Approximate values from a learned model for known or invented materials.

junction between InGaAs (25% In) and In0.0625Al0.3125Ga0.625As0.875P0.125 on a (001) GaSb substrate / ML-HSE06 + spin-orbit coupling / estimated first layer's gap 0.242 eV
junction between HgCdS (31.25% Hg) and InP on a (110) In0.0625Ga0.9375As substrate / ML-HSE06 + spin-orbit coupling / estimated first layer's gap 1.46 eV
junction between In0.4375Al0.5625As0.375Sb0.625 and InAlSb (6.25% In) on a (001) In0.625Al0.375As substrate / ML-HSE06 + spin-orbit coupling / estimated first layer's gap 1.09 eV
Zn0.4375Cd0.5625S0.25Te0.75/In0.75Al0.25As0.5Sb0.5 on ZnTe(001) / ML-HSE06 + spin-orbit coupling / estimated first layer's gap 1.34 eV
Al0.9375Ga0.0625N/Mg0.3125Zn0.6875O on ZnO(10−10) / ML-HSE06 + spin-orbit coupling / estimated first layer's gap 4.07 eV
In0.5625Ga0.4375P/AlAs on InP(001) / ML-HSE06 + spin-orbit coupling / estimated first layer's gap 1.36 eV
junction between In0.875Al0.125As0.125P0.875 and Si0.65625Ge0.21875Sn0.125 on a (001) Ge substrate / ML-HSE06 + spin-orbit coupling / estimated first layer's gap 1.53 eV
junction between In0.1875Al0.8125As0.8125P0.1875 and Al0.4375Ga0.5625As0.8125Sb0.1875 on a (110) InP substrate / ML-HSE06 + spin-orbit coupling / estimated first layer's gap 1.74 eV
junction between GaAs and GaAsSb (87.5% Sb) on a (001) In0.125Al0.875As substrate / ML-HSE06 + spin-orbit coupling / estimated first layer's gap 1.11 eV
junction between GaAsSb (87.5% Sb) and In0.5Al0.1875Ga0.3125As on a (001) GaAs0.5625Sb0.4375 substrate / ML-HSE06 + spin-orbit coupling / estimated first layer's gap 0.66 eV
junction between AlPSb (25% Sb) and InGaP (31.25% In) on a (001) In0.0625Ga0.9375As substrate / ML-HSE06 + spin-orbit coupling / estimated first layer's gap 1.48 eV
GaAs0.1875Sb0.8125/InP0.875Sb0.125 on GaSb(110) / ML-HSE06 + spin-orbit coupling / estimated first layer's gap 0.360 eV